Output of a DFT surrogate for possibly hypothetical materials.

Calculations on Os7Zr2As14 (space group Amm2) with ML-r2SCAN meta-GGA yield a modulus of elasticity in shear of 107 GPa.
Calculations on Sn2HfMg2Se8 (space group R-3m) with ML-HSE06 hybrid DFT yield a predicted E_gap of 0.7 eV.
Calculations on the Al2Co3Si2 (11-20) surface (space group R3m) with an ML model of the study of adsorption in HSE06+D4 (starting from r2SCAN's structures) yield a HSE06-D4 E_ad of O of -0.8 eV.
Calculations on glassy Ge57Si12S31 with ML-HSE06 hybrid DFT (remark: a learned potential made the glass) yield a predicted bandgap without tail states of 1.7 eV.
With ML-r2SCAN+rVV10 with HSE06 band edges, we obtain for Pm-3m VRh3(110) on R-3c InF3(0001) (remark: this method failed a lab check) an electron barrier height of 0.8 eV.
With ML-r2SCAN+D3, we obtain for glassy Si19Sb81 (remark: a learned potential made the glass) a predicted bandgap without tail states of 1.1 eV.
With ML-r2SCAN+rVV10, we obtain for HgGa2GeS6 (space group Fdd2) an electron effective mass m* of 0.3 m_0.
With ML-PBE0, we obtain for Pb2ZrTiO6 (PZT 50/50) (space group P4mm) a high-frequency relative permittivity of 5.4.